Estimated by a model fitted to DFT

Calculations on Be at an interstitial site with one F atom in an interstitial position as its nearest neighbour in zinc-blende SiGe (space group F-43m) (an ordered alloy) with surrogate HSE06 yield a binding energy with pair and constituents neutral of 1.02 eV.

Calculations on one O atom in an interstitial position and C on the O sublattice side by side in cubic Y2O3 (space group Ia-3) with ML-HSE06 yield a reaction energy gain for C_O(+2) + O_i(-2) → C_O–O_i(0) of 3.16 eV.

With ML-estimated HSE06, we obtain for the Li interstitial as a nearest neighbour of Y occupying one Si site in alpha-quartz SiO2 (remark: shallow levels aren't counted) a 0/-2 level, VBM-referenced of 7.44 eV.

With ML-HSE06, we obtain for Sn on Hf's site next to interstitial N in monoclinic HfO2 a binding energy of the +1 complex of 0.26 eV.

Calculations on Na substituting for Al as a nearest neighbour of the K_i defect in θ-Al2O3 (space group C2/m) with surrogate HSE06 yield a binding energy (Fermi level at the valence band's top) of 0.2 eV.

Calculations on hafnium migration by the vacancy mechanism in Si (space group Fd-3m) (diamond-cubic, on Si's site, paired with a vacancy of Si, charge 0) with estimated r2SCAN yield a diffusion barrier of 2.38 eV.

With ML-estimated HSE06, we obtain for a complex of a tellurium atom occupying an oxygen site and a Zn_Zr substitution in monoclinic ZrO2 a stabilization energy of the pair in Te_O(0) + Zn_Zr(-2) → Te_O–Zn_Zr(-2) of 1.37 eV.

With ML-predicted HSE06, we obtain for Sn on B's site next to Y on B's site in BN (space group F-43m) a binding energy for Sn_B(-1) + Y_B(0) → Sn_B–Y_B(-1) of 0.66 eV.

With ML-estimated HSE06, we obtain for Li on La's site next to interstitial La in rhombohedral LaAlO3 a binding energy associated with Li_La(-2) + La_i(+3) → Li_La–La_i(+1) of 2.67 eV.

Calculations on a Ga_P substitution next to a beryllium atom at an interstitial site in zinc-blende InP with estimated HSE06 yield a complex binding energy for total charge +2 of 0.68 eV.

Calculations on an O_i interstitial beside a N atom at an interstitial site in Hf0.5Zr0.5O2 in hafnia's polar orthorhombic form, with Hf and Zr in alternate (001) planes with ML-predicted HSE06 yield a binding energy evaluated at the conduction band's bottom of 0.3 eV.

With ML-estimated HSE06, we obtain for the first-neighbour pair formed by Zr substituting for Be and the Si_Be substitutional defect in wurtzite BeO (space group P63mc) a pair binding energy (Si_Be(0) + Zr_Be(+1) → Si_Be–Zr_Be(+1)) of 1.35 eV.

Calculations on Zn on Ga's site next to interstitial Zn in crystalline InGaZnO4, with Ga and Zn ordered in rows with surrogate HSE06 yield an energy gain upon Zn_Ga(0) + Zn_i(+2) → Zn_Ga–Zn_i(+2) of 1.31 eV.

With surrogate HSE06, we obtain for the Zn_Mo-H_i complex in bulk 2H-MoS2 a reaction energy gain for Zn_Mo(-1) + H_i(+1) → Zn_Mo–H_i(0) of 1.07 eV.

With ML-estimated HSE06 hybrid DFT, we obtain for interstitial vanadium diffusion in zinc-blende CdTe (net charge +4) a migration barrier of 1.43 eV.

Calculations on the S-on-As substitution and the Li interstitial side by side in zinc-blende BAs with surrogate HSE06 yield a binding energy for E_F pinned at mid-gap of -0.57 eV.

With surrogate HSE06, we obtain for a nearest-neighbor pair of a N atom at an interstitial site and C in place of one N atom in wurtzite AlN (remark: shallow levels aren't counted) a transition level for +2/+1 relative to the VBM of 1.57 eV.

With ML-predicted HSE06, we obtain for the nearest-neighbour pair of the Mn_i defect and As substituting for C in 4H-SiC (remark: shallow levels aren't counted) a transition level for +3/+2 relative to the VBM of 0.52 eV.

With ML-predicted HSE06, we obtain for Be at a Hf site paired with a La_Hf substitution in hafnon, HfSiO4 (remark: shallow levels aren't counted) a transition level above valence band (0/-1) of 0.9 eV.

Calculations on a single Cl atom replacing F next to the Sb_Ca substitutional defect in fluorite CaF2 with ML-estimated HSE06 (remark: shallow levels aren't counted) yield a CBM-referenced depth of ε(+1/-1) of 2.96 eV.

Calculations on F(i) [-1] in tetragonal SrTiO3 with estimated r2SCAN yield an activation energy for migration of 1.2 eV.

With ML-estimated r2SCAN, we obtain for diffusing Mo interstitials carrying total charge +1 in AlAs (zinc-blende) a diffusion barrier of 1.45 eV.

With ML-estimated HSE06, we obtain for a nearest-neighbor pair of a Ti_Si substitution and hafnium at a silicon site in orthorhombic Si2N2O a binding energy at E_F = mid-gap of 0.22 eV.

With ML-HSE06, we obtain for the Ag_W-Li_i pair in bulk 2H-WS2 (remark: shallow levels aren't counted) a thermodynamic 0/-1 level above the valence band of 0.42 eV.